1. La2MgRuO6 (R-3): ML-r2SCAN and HSE06 maximum polar-mode LO frequency ω_LO 699 cm^-1
2. Sr2SnSe3 (Immm, No. 71): ML-r2SCAN+rVV10 and r2SCAN maximum polar-mode LO frequency ω_LO 196 cm^-1
3. Na3LaAs2 (P-3m1, No. 164): ML-r2SCAN maximum polar-mode LO frequency ω_LO 220 cm^-1
4. SrIn2O4 (Pnma): ML-r2SCAN maximum polar-mode LO frequency ω_LO 602 cm^-1
5. Cd6Co2PdSe9 (Cmc21, No. 36): ML-r2SCAN maximum polar-mode LO frequency ω_LO 244 cm^-1
6. Ca3As3N7 (P2/c): ML-r2SCAN maximum polar-mode LO frequency ω_LO 993 cm^-1
7. SrSb2S4 (P21/c, No. 14): ML-r2SCAN+rVV10 and r2SCAN maximum polar-mode LO frequency ω_LO 351 cm^-1
8. Ca2OF2 (I4/mmm, No. 139): ML-r2SCAN+rVV10 and r2SCAN maximum polar-mode LO frequency ω_LO 574 cm^-1
9. BaNa2Sr3In2O8 (Ama2, No. 40): ML-r2SCAN maximum polar-mode LO frequency ω_LO 616 cm^-1
10. Ba2Y2Mn4S16O3 (Fddd, No. 70): ML-r2SCAN and HSE06 maximum polar-mode LO frequency ω_LO 744 cm^-1
11. BiAsS3 (P-1, No. 2): ML-r2SCAN+rVV10 and r2SCAN maximum polar-mode LO frequency ω_LO 376 cm^-1
12. Ba2Sr2Sb2O (I4/mmm, No. 139): ML-r2SCAN+rVV10 and r2SCAN maximum polar-mode LO frequency ω_LO 307 cm^-1
13. KHg2O2I (P6222, No. 180): ML-r2SCAN+rVV10 and r2SCAN maximum polar-mode LO frequency ω_LO 665 cm^-1
14. BaZnPtTe3 (Pmn21, No. 31): ML-r2SCAN+rVV10 and r2SCAN maximum polar-mode LO frequency ω_LO 204 cm^-1
15. Cu2Al2Te3Se (C2, No. 5): ML-r2SCAN and r2SCAN+rVV10 maximum polar-mode LO frequency ω_LO 353 cm^-1
16. Mg2Sn2SbP3 (C2, No. 5): ML-r2SCAN and r2SCAN+rVV10 maximum polar-mode LO frequency ω_LO 381 cm^-1